trigonal Ge2As2Te5(0001) with an orthorhombic PdSe2(001) overlayer / ML-r²SCAN+rVV10 (remark: this method failed a lab check) / ideal work of separation (W_sep): 0.35 J/m2
MnB4 [Pnnm, no. 58] / ML-r2SCAN / direction-averaged coefficient of linear thermal expansion (CLTE) at room temperature: 5.2 ppm/K
monolayer SnSe on Mg(10-10) / ML-r²SCAN+rVV10 / unrelaxed W_sep: 0.76 J/m2
LaScO3(10-10) slab [P6_3/mmc, no. 194], from the bulk band edges / ML-HSE06 / ionisation energy: 6.07 eV
F-43m HoAuSn(110) on P3121 BeF2(10-11) / ML-r²SCAN+rVV10 (remark: this method failed a lab check) / ideal work of separation (W_sep): 0.93 J/m2
V3SiSe6 [P6_3/mcm, no. 193] / ML-HSE06 / estimated VBM–CBM gap: 0.00 eV
YGa on InAlP2(001) / ML-r²SCAN with HSE06 band edges (remark: this method failed a lab check) / electron barrier height: 0.80 eV
Co3AlO6 [R-3, no. 148] / ML-HSE06 / estimated VBM–CBM gap: 3.69 eV
Ca6Mg3Ta6O20 [R-3m, no. 166] / ML-r2SCAN / shear elastic modulus: 87 GPa
amorphous Te0.65Ba0.35O1.65 / ML-r2SCAN (remark: a learned potential made the glass) / static dielectric constant ε0: 14.8
Sr3SnCl8 [I4/mmm, no. 139] / ML-rev-vdW-DF2 / enthalpy of formation: -2.33 eV atom⁻¹
LaAlIn3 [R-3m, no. 166] / ML-r2SCAN / bulk elastic modulus: 56 GPa
hexagonal CrSi2(10-10) grown on cubic Ge(110), fit 4 / ML-r²SCAN+rVV10 with HSE06 band edges / valence-band edge of CrSi2 above that of Ge: -0.36 eV
SrPdV2O8 [P-3] / ML-r2SCAN / average electron effective mass: 5.9 m_e
amorphous Si0.78Sr0.17B0.05O1.81 / ML-r²SCAN+rVV10 (remark: a learned potential made the glass) / modulus of elasticity: 60 GPa
Ca2TiVO6 [P21/m], (10-1) surface, from the bulk band edges / ML-HSE06 / ionisation energy: 5.48 eV
Rb4Li3AgF8 [R-3m] / ML-r2SCAN / hole effective mass: 15.5 m_e
As2SeS2O2(100) slab [C2/c, no. 15] / ML-r²SCAN+rVV10 / ionisation energy: 5.86 eV
amorphous Si0.55Ga0.35Nb0.1O1.88 / ML-r²SCAN+rVV10 (remark: a learned potential made the glass) / mass density ρm: 3.14 g/cm³
SrLuBiSe3S [P1] / ML-HSE06 / estimated VBM–CBM gap: 1.90 eV
amorphous Y66B21N13 oxide / ML-r²SCAN+rVV10 (remark: a learned potential made the glass) / energy of formation: -3.42 eV atom⁻¹
Ni3Mo2O8(OH)2 [P-1, no. 2], T = 300 K / ML-r2SCAN / κL (isotopically pure): 3.8 W/m-K
Sb(01-12)/1L-WSSe (Se side down) contact / ML-r²SCAN+rVV10 / unrelaxed W_sep: 0.35 J/m2
HfZrScN3 [Pm-3m], (211) surface / ML-r2SCAN / workfunction: 2.68 eV